Estimates only: a machine-learned model predicted what each named method would give, and no value below is a calculation or measurement. Some random noise has been added.

The estimated HSE06 neutral-state binding energy for Al on the Zr sublattice next to the O vacancy in Hf0.5Zr0.5O2 in hafnia's polar orthorhombic form, with Hf and Zr in alternate (001) planes is about 4.14 eV.
Estimated HSE06 puts the pair dissociation energy (energy needed to split the neutral pair into isolated neutral defects) for the B interstitial as a nearest neighbour of one Zn atom in an interstitial position in zinc-blende BAs at about 1.0 eV.
The entry for the nearest-neighbour pair of a vacancy on the Mo sublattice and the C-on-Mo substitution in monolayer MoS2 records the estimated HSE06 neutral complex binding energy as 1.4 eV.
Within estimated HSE06, the neutral-pair binding energy for the Na adatom next to Be on the Mo sublattice in monolayer MoS2 comes to about 2.6 eV.
If you need the binding energy (cost of moving the two defects far apart, all species neutral) for the N interstitial with H at a site normally held by Sb as its nearest neighbour in GaSb (F-43m), estimated HSE06 gives 3.1 eV.
For reference, the estimated HSE06 neutral-pair binding energy (positive when the pair is more stable than its separate neutral parts) for one Mo atom adsorbed on the sheet and C on the Te sublattice in adjacent positions in the monolayer MoTe2 lattice is about 0.13 eV.
The estimated HSE06 data give the binding energy (drop in energy from two distant neutral defects to one neutral pair) for C substituting for Zn directly beside a vacancy on the Zn sublattice in zinc-blende ZnTe as 2.0 eV.
[estimated HSE06] The neutral-state binding energy for Ca at a site normally held by Ti in the first coordination shell of Ta at an interstitial site in TiO2 (I41/amd) is 4.5 eV.
In this work, the pair binding energy (energy of the isolated neutral defects minus that of the neutral pair) for substitutional vanadium on the C site immediately neighbouring an interstitial Au atom in C (Fd-3m) at the estimated HSE06 level is 6.8 eV.
For one Ru atom in place of a host Mo atom in the first coordination shell of Ge on the Mo sublattice in monolayer MoSe2, we find the estimated HSE06 neutral binding energy (referenced to the two isolated neutral defects, positive if pairing is favoured) to be 1.3 eV.
For the nearest-neighbour configuration of the vanadium-on-Cu substitution and P substituting for O in cuprite Cu2O, the pair stabilization energy (energy saved by combining two neutral defects into a neutral complex) expected from estimated HSE06 is 1.13 eV.
For the Pd interstitial and an extra W atom between lattice sites in adjacent positions in the La2O3 lattice, we find the estimated HSE06 defect binding energy (pair and separate parts all uncharged, positive means bound) to be 1.1 eV.
If you need the binding energy for the Si vacancy directly beside an extra Co atom between lattice sites in 4H-SiC (remark: all defects neutral), estimated HSE06 gives 7.7 eV.
At the estimated HSE06 level, the binding energy (neutral pair relative to its separate neutral parts, positive if bound) for N at an interstitial site in the first coordination shell of one Sr atom in place of a host Zr atom in monoclinic ZrO2 is about 1.8 eV.
With estimated HSE06, the binding energy (cost of moving the two defects far apart, all species neutral) for a complex of Al substituting for Si and the F_C substitutional defect at nearest-neighbour separation in 3C-SiC is 3.32 eV.
We consider Br on the As sublattice with Be substituting for Ga as its nearest neighbour in zinc-blende GaAs, for which the estimated HSE06 pairing energy (isolated neutral defects minus neutral pair, positive if bound) is 1.7 eV.
Going by estimated HSE06, the binding energy (cost of moving the two defects far apart, all species neutral) for an interstitial Pt atom next to the Zr interstitial in bixbyite Y2O3 should be about 2.5 eV.
The pair binding strength (energy by which the neutral pair lies below its separate neutral constituents) that estimated HSE06 assigns to Sn occupying one Al site next to interstitial W in θ-Al2O3 is 0.26 eV.
